| crystal | space group | method | E_coh per atom [eV atom⁻¹] |
|---|---|---|---|
| Bi3TlO4Br2 | Amm2 | ML-DFT-r2SCAN | 3.49 |
| Nb2Te4O13 | P-1 | ML-DFT-r2SCAN | 4.85 |
| Mo2MgO6 | C2/m | ML-DFT-r2SCAN | 5.65 |
| BAuO2 | P63/mmc | ML-DFT-r2SCAN | 5.28 |
| Al15IrSb8As8 | C2 | ML-r²SCAN+rVV10 | 3.75 |
| MnRb2Te2 | Ibam | ML-r²SCAN+rVV10 | 3.09 |
| VAgCeO5 | C2/c | ML-DFT-r2SCAN | 5.77 |
| ScSmS3 | R-3m | ML-r²SCAN+rVV10 | 5.76 |
| RuAs3 | Pnma | ML-DFT-r2SCAN | 4.00 |
| Sn2PdLa8 | C2/m | ML-DFT-r2SCAN | 4.34 |
| K2TeSe3 | P21/c | ML-DFT-r2SCAN | 2.75 |
| Mg2Tl2Se5 | R-3 | ML-r²SCAN+rVV10 | 3.15 |
| Ni3Cu9CoAl5Ca3 | P-62m | ML-DFT-r2SCAN | 3.92 |
| Ga2Ca2Ba | P4/mbm | ML-DFT-r2SCAN | 2.74 |
| Au5Pt4P | C2/m | ML-DFT-r2SCAN | 4.41 |
| Ba2Ir2Fe2TiHf | P-4m2 | ML-DFT-r2SCAN | 5.06 |
| Ti4Sc3La3Te11 | P21/m | ML-r²SCAN+rVV10 | 4.77 |
| C12H24Br2CuMn2N4S8 | P-1 | ML-r²SCAN+rVV10 | 4.17 |
| Cu5Pt2Pd | P21/m | ML-DFT-r2SCAN | 4.50 |
| PbSc2S4 | Pnma | ML-r²SCAN+rVV10 | 5.17 |
| Sn8Ra3Ba3Te2 | Imm2 | ML-DFT-r2SCAN | 3.49 |
| C7H9Co | C2/c | ML-r²SCAN+rVV10 | 4.72 |
| Ir3Fe13Mn12Hf | I4/mmm | ML-DFT-r2SCAN | 4.44 |
| CdNa4As2 | C2 | ML-r²SCAN+rVV10 | 2.19 |
| Zr3Te2B4 | P-3m1 | ML-DFT-r2SCAN | 6.09 |
| Ga4CuIr3La2 | P-4m2 | ML-DFT-r2SCAN | 5.17 |
| ZnCo9Cs5As10 | I-4 | ML-r²SCAN+rVV10 | 3.56 |
| Sn3Au4PdSr2 | P-4m2 | ML-DFT-r2SCAN | 3.68 |
| GaPbSrSbO6 | R3 | ML-DFT-r2SCAN | 4.67 |
| Sn3Mn12P | Pmmm | ML-DFT-r2SCAN | 3.31 |
| Co8PdSc3 | C222 | ML-DFT-r2SCAN | 4.77 |
| AgAuNb2H2 | P1 | ML-r²SCAN+rVV10 | 4.34 |